Formula	Space group	Method	Shear modulus [GPa]
Pt7Mn4O12	P21/c, No. 14	ML-r²SCAN+U	56